Calculated results with some random noise added

monoclinic HfO2 (P21/c), 1NN complex of Nb on the Hf sublattice with S on the O sublattice | approximate HSE06 (remark: some electrons of Nb_Hf–S_O(-2) may be the host's own; a level of Nb_Hf–S_O may be missing) | stabilization energy of the pair in Nb_Hf(-1) + S_O(-1) → Nb_Hf–S_O(-2) 0.13 eV